Estimates from a network trained on simulations (not first-principles results):

| Crystal | Symmetry | System | Theory | Remark | Result |
|---|---|---|---|---|---|
| SrFe2S4 | No. 66 | 300 K | ML-r²SCAN | - | lattice thermal conductivity (c) 2.78 W/(m K) |
| Ti2Ge2N | No. 194 | - | ML-r²SCAN | - | cohesive energy 5.29 eV/atom |
| Ta2AlGa8 | P4/mmm | - | ML-r²SCAN | - | hydrostatic bulk modulus 109 GPa |
| Ta6Ti14Cr9In9 | No. 166 | - | ML-r²SCAN | - | interband ε2 (1 eV) 32.6 |
| HgZnTeS | No. 160 | - | ML-r2SCAN+rVV10 and r2SCAN | - | elastic constant (C44) 15.6 GPa |
| CsCuF3 | No. 140 | - | ML-PBEsol+U | - | strongest infrared line's intensity 301 km/mol |
| Ba5H5I2Br3 | No. 44 | 300 K | ML-r²SCAN | - | lattice thermal diffusivity 1.36 mm²/s |
| Ba3Sr3RhSi2 | No. 38 | - | ML-r²SCAN | - | bulk over shear modulus 1.99 |
| NiPt3Ga | Cmcm | - | ML-r²SCAN | - | permittivity at 633 nm (ε2) 24.4 |
| CaCl2F6 | No. 2 | - | ML-r2SCAN+rVV10 | - | highest phonon frequency 694 cm-1 |
| WY2B | No. 63 | - | ML-r²SCAN | - | states at Fermi level with spin-orbit coupling 0.626 per eV per atom |
| TiO2-terminated BaTiO3(001)/CoAl(110) interface | - | - | ML-r2SCAN+rVV10 | this method failed a lab check | contact angle 112 degrees |
| RbNiUS4 | No. 11 | - | ML-r²SCAN | - | spin polarisation of current 10 % |
| In3Ga12Sn | No. 123 | - | ML-r²SCAN | - | elastic constant (C11) 64 GPa |
| Ca6Sb2AsSi | P21/c | - | ML-r2SCAN+rVV10 | - | highest phonon frequency 317 cm-1 |
| CsCaGa4Pt15 | No. 5 | - | ML-r²SCAN | - | elastic constant (C13) 102 GPa |